Learned estimates of DFT results for possibly hypothetical materials (not calculations).

With an ML model of a dielectric-dependent hybrid + SOC, we obtain for KxNa1−xNbO3 (x = 0.5)/NaTaxSb1−xO3 (x = 0.5), pseudomorphic on SrHf0.75Ti0.25O3(001) (remark: this method failed a lab check) a hole barrier from K0.5Na0.5NbO3 into NaTa0.5Sb0.5O3 of 0.58 eV.